Estimated by a model fitted to DFT

compound  space group  case  method  result
monoclinic HfO2  P21/c  first-neighbour pair formed by Mo on the Hf sublattice and B on the Hf sublattice  estimated HSE06  binding energy (positive if they attract) (B_Hf(-1) + Mo_Hf(0) → B_Hf–Mo_Hf(-1)) 0.27 eV
zinc-blende CdTe  -  Ti occupying one Cd site paired with one C atom in place of a host Te atom at nearest-neighbour distance  ML-HSE06  defect-pair binding energy for C_Te(-2) + Ti_Cd(0) → C_Te–Ti_Cd(-2) 0.28 eV
hexagonal La2O3  P-3m1  Al-on-La substitution directly beside interstitial C  estimated HSE06  pair binding energy at total charge +2 1.54 eV
α-quartz SiO2  -  As_Si-Cr_i pair  ML-estimated HSE06  binding energy of the pair in charge state +3 -2.12 eV
β-Si3N4  P63/m  complex of a single P atom replacing Si and the Sn_Si substitutional defect at nearest-neighbour separation  estimated HSE06  binding energy (positive if they attract) (between neutral defects) 0.45 eV
β-Ga2O3  -  Ca on Ga's site next to I on O's site  ML-estimated HSE06  binding energy associated with Ca_Ga(-1) + I_O(+1) → Ca_Ga–I_O(0) 0.56 eV
wurtzite AlN  -  one Ti atom in place of a host Al atom as a nearest neighbour of one Fe atom in place of a host Al atom  surrogate HSE06  pair binding energy for a Fermi level at mid-gap 0.25 eV
4H-SiC  P63mc  tungsten on the carbon site beside a sulfur atom occupying a carbon site  ML-predicted HSE06  binding energy (positive if they attract) (S_C(0) + W_C(0) → S_C–W_C(0)) 0.47 eV
bixbyite In2O3  -  one S atom in place of a host O atom adjacent to substitutional Ni on the In site  ML-HSE06  binding energy for all-neutral constituents 1.21 eV
diamond cubic Si  Fd-3m  cobalt atom at an interstitial site beside a Te_Si substitution  estimated HSE06  energy lowering upon pairing, Te_Si(0) + Co_i(+1) → Te_Si–Co_i(+1) 0.45 eV
rhombohedral LaAlO3  -  Ba_La-W_La pair  surrogate HSE06  binding energy (positive if they attract) (Ba_La(-1) + W_La(+1) → Ba_La–W_La(0)) 0.27 eV
2H-MoS2  P63/mmc  H_i-K_i pair  estimated HSE06  neutral binding energy 1.04 eV
antiferrodistortive SrTiO3  -  substitutional La on the Sr site in the first coordination shell of one N atom in an interstitial position  ML-HSE06  binding energy (positive if they attract) (between neutral defects) 1.25 eV
zinc-blende GaP  -  Sn in place of one Ga atom next to a Cl interstitial  ML-estimated HSE06  defect-pair binding energy for Sn_Ga(+1) + Cl_i(-1) → Sn_Ga–Cl_i(0) 0.5 eV
bulk 2H-WS2  -  vacancy of W next to interstitial F  surrogate HSE06  defect-pair binding energy for v_W(-1) + F_i(-1) → v_W–F_i(-2) 0.31 eV
monoclinic ZrO2  -  P on Zr's site next to Sr on Zr's site  estimated HSE06  Fermi-level-dependent binding energy at the host's own trapped hole's level 0.73 eV
rutile TiO2  -  nearest-neighbor pair of a sodium atom at an interstitial site and silicon substituting for titanium  estimated HSE06  binding energy (Fermi level at the host's own trapped hole's level) 0.01 eV
ceria (CeO2)  Fm-3m  boron substituting for cerium paired with a Se_O substitution  estimated HSE06  energy gain upon B_Ce(-1) + Se_O(+2) → B_Ce–Se_O(+1) 2.33 eV
wurtzite GaN  -  F_i interstitial beside a sulfur atom occupying a nitrogen site  estimated HSE06  charge-neutral pair binding energy 3.19 eV
cubic BN  -  O_N-Y_B complex  ML-estimated HSE06  charge-neutral pair binding energy 1.97 eV
In0.5Ga0.5As, with In and Ga in alternate (001) planes (the real alloy is mostly random)  -  Sn_Ga-Ta_Ga pair  ML-HSE06  energy gain upon Sn_Ga(+1) + Ta_Ga(+1) → Sn_Ga–Ta_Ga(+2) -0.23 eV
zircon-type HfSiO4  -  In on the Si site next to a Mg atom occupying a Hf site  estimated HSE06  binding energy (positive if they attract) (In_Si(0) + Mg_Hf(0) → In_Si–Mg_Hf(0)) 1.1 eV
diamond  -  La_C-Te_C complex  surrogate HSE06  pair binding energy at total charge +1 3.7 eV
cubic ZnSe  -  Li interstitial and a single C interstitial on neighbouring sites  estimated HSE06  binding energy for E_F pinned at the valence band's top -0.55 eV